Predictions of a model fitted to DFT for real and hypothetical materials (not calculations)

When ReY<sub>3</sub>B<sub>7</sub> (Cmcm) is calculated with ML-r2SCAN, the maximum local moment m<sub>max</sub> is 0.149 μB.